Surrogate-model predictions

monoclinic HfO2, nearest-neighbour pair of Zr at a site normally held by Hf and Na on the Hf sublattice / ML-estimated HSE06 / binding energy of the pair in charge state -1 0.03 eV
alpha-GaN, Ca at a Ga site paired with interstitial Na / ML-estimated HSE06 / reaction energy gain for Ca_Ga(-1) + Na_i(+1) → Ca_Ga–Na_i(0) 0.61 eV
θ-Al2O3 in C2/m, Ta on the Al sublattice as a nearest neighbour of substitutional K on the Al site / estimated HSE06 / binding energy (positive if they attract) (Fermi level at the conduction band's bottom) 0.07 eV